Estimates, from a fitted model

# ML-estimated bulk modulus [GPa]; ML-estimated volume per atom [Å³/atom]; ML-estimated shear modulus G [gigapascals]
GeNbTe | 45 21.3 36.6
Ni4Yb5 | 60 21.0 21.0
Ca2Sb2Zn | 43 28.0 24.6
Mn8N | 140 11.86 90
Nd5Sb3 | 62 29.8 33.4
As2Ta3 | 180 17.45 83
Ga4MgO7 | 140 12.06 53
BCl4GaIn2S4 | 21 24.8 10.6